Calculated results with some random noise added

Q: What does approximate DFT-HSE06 give for a pair made of yttrium substituting for hafnium and scandium substituting for hafnium (Y_Hf–Sc_Hf) in monoclinic HfO₂ in P2₁/c?
A: The E_b (energy cost of separating the pair) for neutral pair from neutral constituents is 1.41 eV.

Task: estimate the approximate DFT-HSE06 result for B on C's site next to Cl on C's site in 4H-SiC in P63mc.
Answer: (-1/-2) CTL above the VBM 3.53 eV